Estimates, from a fitted model

# ML-estimated fundamental band gap [electron-volts]; ML-estimated total thermal conductivity [W/mK]
CsNb0.9Ta0.1WO6 is 3.41 1.42
VCoO4 is 1.60 5.8
RbV2I3O13 is 2.25 1.10
In2Se1.8S1.2 is 1.89 1.47
Ta3Cl8 (P-3m1, No. 164) is 1.22 2.59
Cs1.9Rb0.1TeCl6 is 2.81 0.491
K0.3Rb0.7HoS2 is 3.84 2.54
KLi2TiSe3 is 1.36 1.06